Within ML-r²SCAN, a neutral Zr vacancy (VZr) in SnZr2O5 (R3c) (Zr-rich chemical potentials) is found to have a defect formation enthalpy ΔHf of 10.05 eV.
Al8Ca2Se7S7 (P-6m2) was studied in ML-r²SCAN, where its valence-band hole effective mass equals 1.81 m_e.
Within ML-r²SCAN, an isolated Se solute atom in Ag is found to have a solution energy relative to the elemental solute of 0.14 eV.
SnCo6Y12 (Im-3) was studied in ML-r²SCAN, where its K0 equals 56 GPa.
Zn8Li7NaBr21Cl3 (I4/mmm) was studied in ML-r²SCAN and r²SCAN+rVV10, where its static dielectric constant equals 8.7.
The (100) face of Heusler InAu2Dy was studied in ML-r²SCAN, where its WF equals 4.35 eV.
Within ML-r²SCAN, an isolated Hf solute atom in W (Pm-3n) is found to have a solution energy relative to the elemental solute of 0.24 eV.
Within ML-r²SCAN+rVV10, a neutral S vacancy in La2PdS5 (P-1) (S-rich) is found to have a defect formation enthalpy ΔHf of 0.74 eV.
Within ML-r²SCAN+rVV10, amorphous hafnium aluminum zirconium oxynitride (Al/(Hf+Al+Zr) = 0.25, Zr/(Hf+Al+Zr) = 0.2, N/(N+O) = 0.79) (remark: a learned potential made the glass) is found to have a Young's modulus E of 169 GPa.
Within ML-r²SCAN, TaN/GaSb(110) is found to have an interface energy per unit area of -0.19 J/m².
CoPd7Li8K8O16 (Cm) was studied in ML-r²SCAN, where its estimated electronic band gap equals 0.65 eV.
the LaSn3(111)/Bi2O2Se(112) interface was studied in ML-r²SCAN+rVV10 (remark: this method failed a lab check), where its W_sep equals 0.98 J/m².
a-In0.59Zn0.29W0.12O1.54 was studied in ML-r²SCAN+rVV10 (remark: a learned potential made the glass), where its energy of formation from the elements equals -1.81 eV/atom.
Within ML-HSE06 + SOC, Ga0.0625In0.9375As/Ga0.6875In0.3125As, (001) orientation, at the in-plane lattice constant of InP (remark: this method failed a lab check) is found to have a VBO (first layer relative to the second layer) of 0.06 eV.
Hf3CeO8 (P1) was studied in ML-HSE06, where its electronic part of the relative permittivity (εel) equals 4.86.
Within ML-r²SCAN+rVV10, ReBr2Cl2 (C2/m) is found to have an effective mass of electrons of 3.9 m_e.
Within ML-r²SCAN+rVV10, C20H24Cl4N6Hg2 (P-1) is found to have a valence-band hole effective mass of 5.6 m_e.
Within ML-r²SCAN with HSE06's shift, amorphous Sb10Lu28S62 (remark: a learned potential made the glass; this method failed a lab check) is found to have an estimated Tauc optical gap of 2.40 eV.
Within ML-HSE06, Ti2SF5 (P3_221) is found to have an estimated electronic band gap of 1.14 eV.
Within ML-r²SCAN, CaSr3N2I2 (Cm) is found to have a valence-band hole effective mass of 17.2 m_e.
Within ML-r²SCAN, the (0001) face of Ru3Ti6C4 (P-6m2) is found to have a WF of 4.54 eV.
Li12DyNi2Ge12Pt (I4/mmm) was studied in ML-r²SCAN, where its K0 equals 66 GPa.
the rock-salt NbN(100)/ZnGa2O4(100) interface was studied in ML-r²SCAN+rVV10 (remark: this method failed a lab check), where its W_sep equals 2.39 J/m².
Within ML-r²SCAN, Sn and W on each other's sites in SnW7 (Im-3m) (charge: 0) is found to have a formation energy of a pair of neighbouring anti-site defects of 2.01 eV.